Within ML-r²SCAN, As3C2La7 in Cmmm is found to have a Fermi-level density of states of 0.554 per eV per atom.
SrSc in Pmmn was studied in ML-r²SCAN, where its Fermi-level density of states equals 0.82 per eV per atom.